- CoNi3SnSb3 (No. 8): ML-r²SCAN stiffness coefficient c11 191 GPa
- Mn10Si (No. 12): ML-r²SCAN stiffness coefficient c11 157 GPa
- La2MgZn3As4 (No. 115): ML-r²SCAN stiffness coefficient c11 111 GPa
- Ca3Ni2Zn2As4 (No. 164): ML-r²SCAN stiffness coefficient c11 149 GPa
- U3Ti2VB12 (No. 65): ML-r²SCAN stiffness coefficient c11 531 GPa
- TiNb2Se6 (No. 12): ML-r2SCAN+rVV10 stiffness coefficient c11 57 GPa
- Nb2HgSe2S4 (C2/m): ML-r2SCAN+rVV10 stiffness coefficient c11 40 GPa
- Nd3B2C4 (No. 71): ML-r²SCAN stiffness coefficient c11 241 GPa
- Ba3Sc7Bi2 (No. 166): ML-r²SCAN stiffness coefficient c11 63 GPa
- Y2ZrCrSiGe2 (No. 8): ML-r²SCAN stiffness coefficient c11 182 GPa
- Hf5RuAg4 (P4/mmm): ML-r²SCAN stiffness coefficient c11 183 GPa
- MgPb2I5F6 (No. 14): ML-r2SCAN+rVV10 stiffness coefficient c11 42 GPa
- Ni4Al (No. 87): ML-r²SCAN stiffness coefficient c11 289 GPa
- CaLa6Ag3P2Pd2 (No. 164): ML-r²SCAN stiffness coefficient c11 84 GPa
- Cu3SnSe3S (R3m): ML-r2SCAN+rVV10 stiffness coefficient c11 101 GPa
- Ca2Ir2Zn (No. 15): ML-r²SCAN stiffness coefficient c11 141 GPa
- ZrMnIrGa (P-3m1): ML-r²SCAN stiffness coefficient c11 240 GPa
- MgPd2Zn2 (No. 12): ML-r²SCAN stiffness coefficient c11 169 GPa
- C12H18CaN8O10 (No. 5): ML-r2SCAN+rVV10 stiffness coefficient c11 39 GPa
- Cu2Si3Ge (P-4m2): ML-r²SCAN stiffness coefficient c11 170 GPa
- La4MgMo2O12 (No. 12): ML-r²SCAN stiffness coefficient c11 213 GPa
- TiZn2Ga (No. 123): ML-r²SCAN stiffness coefficient c11 209 GPa
- Zr4PdIr2Pt (No. 166): ML-r²SCAN stiffness coefficient c11 226 GPa
- WMnFeGa (F-43m): ML-r²SCAN stiffness coefficient c11 274 GPa